Throughout this document, values are a machine-learned model's estimates of what the named functional would produce, not calculations or measurements. Some random noise has been added.

Turning to a Ta–Al defect pair (Ta_i–Al_i) in α-germanium, the estimated hybrid DFT (HSE06) binding energy of the complex for neutral pair from neutral constituents (> 0 is attractive) amounts to 1.6 eV.
The estimated hybrid DFT (HSE06) prediction for the binding energy for neutral defects (positive = bound) of a F_Ge-Mo_Ge pair in diamond-cubic Ge is 2.15 eV.
For the complex binding energy for neutral pair from neutral constituents (positive means attraction) of the Co-C pair (Co_Ge–C_i) in zinc-blende Si0.5Ge0.5 (modeled as an ordered alloy), estimated hybrid DFT (HSE06) yields about 1.6 eV.
The short answer is that the estimated hybrid DFT (HSE06) total association energy (energy released when the vacancy and all dopants come together, all species neutral) for a vacancy with two N and two Sb on neighbouring lattice sites in diamond-cubic germanium (Fd-3m) is 6.5 eV.
[estimated hybrid DFT (HSE06)] The trapping energy (energy released when the neutral cluster binds one more neutral interstitial) for the defect in diamond cubic Si (Fd-3m) made by adding interstitial S to a vacancy decorated with one C on adjacent substitutional sites is about 5.48 eV.
